compound; method; remark; work per unit area to separate the interface into two free surfaces [J/m^2]
PbTe(100) on top of CaMg2Sb2(0001); ML-r2SCAN+rVV10; this method failed a lab check; 0.6
Fm-3m LiCl(100) on P63/mcm Ti5Si3(0001); ML-r2SCAN+rVV10; this method failed a lab check; 0.8
AlInAs2(001) [zincblende (100)] on top of WN(10-10); ML-r2SCAN+rVV10; this method failed a lab check; 0.6
CuS(0001) on top of Mg(0001); ML-r2SCAN+rVV10; this method failed a lab check; 2.0
cubic CdSe(110) on top of CsF(110), coincidence cell 3; ML-r2SCAN+rVV10; this method failed a lab check; 0.5
MgIn2S4(100) on top of SiSe2(100), coincidence cell 2; ML-r2SCAN+rVV10; this method failed a lab check; 0.2
Sr(10-10) on top of YSF(0001); ML-r2SCAN+rVV10; this method failed a lab check; 1.2
PbZrO3(001) on top of SrWO4(001); ML-r2SCAN+rVV10; this method failed a lab check; 1.2
ZnSe2(100) on top of Dy(10-10); ML-r2SCAN+rVV10; this method failed a lab check; 4.1
MgS(100) on top of TiSi(001); ML-r2SCAN+rVV10; this method failed a lab check; 0.9
Ni3S2(01-12) on top of GaS(0001); ML-r2SCAN+rVV10; this method failed a lab check; 0.4
CdTe(110) on top of LiAlSi(100); ML-r2SCAN+rVV10; this method failed a lab check; 1.1
PtIn2(111) on top of ScGaN2(100) (Pmc2_1) [wurtzite (11-20)]; ML-r2SCAN+rVV10; this method failed a lab check; 1.3
AlB2-type YSi2(11-20) on top of SrO2(001); ML-r2SCAN+rVV10; this method failed a lab check; 4.1
Fm-3m Ir(111) on Fm-3m TiC(100); ML-r2SCAN+rVV10; this method failed a lab check; 3.8
LaMg3(111) on top of GaF3(10-14); ML-r2SCAN+rVV10; this method failed a lab check; 2.7